Surrogate-model predictions

| Crystal | Symmetry | Case | Method | Remark | Result |
|---|---|---|---|---|---|
| corundum (aluminum oxide) | - | complex of Ge on the Al site and Sn on the Al site (Ge_Al–Sn_Al) | estimated DFT-HSE06 | - | E_b (energy released on pairing) for Ge_Al^{+} + Sn_Al^{+} → (Ge_Al–Sn_Al)^{2+} -0.45 eV |
| 4H-silicon carbide | P63mc, no. 186 | complex of Re on the Si site and vanadium on the C site | ML-predicted DFT-HSE06 | - | E_b (energy released on pairing) for neutral pair from neutral constituents 1.66 eV |
| m-hafnia | - | complex of La on the Hf site and Li on the Hf site (La_Hf–Li_Hf) | ML-estimated DFT-HSE06 | - | E_b (energy released on pairing) for La_Hf^{0} + Li_Hf^{+} → (La_Hf–Li_Hf)^{+} 1.32 eV |
| CuAu-I ordered InGaAs2 | - | complex of Li on the In site and a K interstitial defect (Li_In–K_i), ordered alloy structure | ML-predicted DFT-HSE06 | - | E_b (energy released on pairing) for Li_In^{2-} + K_i^{+} → (Li_In–K_i)^{-} 0.85 eV |
| zinc(II) selenide | - | diffusion of Zn-site Ni via Zn vacancies, charge state -2 | ML-DFT-r2SCAN | - | migration barrier 1.37 eV |
| β-gallium(III) oxide | - | diffusion of Ga-site Cd via Ga vacancies, charge state -4 | estimated DFT-r2SCAN | - | migration barrier 1.99 eV |
| silicon | - | complex of a Mn interstitial defect and an O interstitial defect (Mn_i–O_i) | ML-predicted DFT-HSE06 | shallow levels aren't counted | E(2+/+) - E_VBM 0.2 eV |
| β-Si3N4 | P63/m | Cd on Si's site next to interstitial Be | estimated DFT-HSE06 | shallow levels aren't counted | E(+/0) - E_VBM 0.46 eV |
| zinc-blende GaAs | F-43m | Ga on As's site next to Mn on Ga's site | ML-DFT-HSE06 | shallow levels aren't counted | E(-/2-) - E_VBM 0.94 eV |
| magnesia | - | complex of a Cu interstitial defect and a Mn interstitial defect (Cu_i–Mn_i) | estimated DFT-HSE06 | - | E_b (energy released on pairing) for E_F = E_v + E_g/2 0.16 eV |
| diamond-cubic Ge | Fd-3m | interstitial Be next to interstitial Fe | ML-estimated DFT-HSE06 | - | E_b (energy released on pairing) for Be_i^{0} + Fe_i^{+} → (Be_i–Fe_i)^{+} 0.73 eV |
| α-quartz germania | P3121, no. 152 | complex of F on the O site and Li on the Ge site (F_O–Li_Ge) | surrogate DFT-HSE06 | shallow levels aren't counted | E(+/0) - E_VBM 1.1 eV |
| hafnon (hafnium orthosilicate) | - | complex of In on the Si site and P on the Si site (In_Si–P_Si) | ML-estimated DFT-HSE06 | - | E_b (energy released on pairing) for In_Si^{+} + P_Si^{+} → (In_Si–P_Si)^{2+} -0.15 eV |
| orthorhombic yttrium trifluoride | - | W hopping between interstitial positions, charge state +3 | ML-estimated DFT-r2SCAN | - | migration barrier 2.06 eV |
| gallium(III) nitride | - | complex of a Cu interstitial defect and an O interstitial defect (Cu_i–O_i) | ML-predicted DFT-HSE06 | - | E_b (energy released on pairing) for Cu_i^{+} + O_i^{2-} → (Cu_i–O_i)^{-} 1.54 eV |
| alpha-stannous oxide | P4/nmm, no. 129 | complex of As on the Sn site and a Mn interstitial defect (As_Sn–Mn_i) | ML-DFT-HSE06 | - | E_b (energy released on pairing) for n-type limit, E_F = E_c 1.1 eV |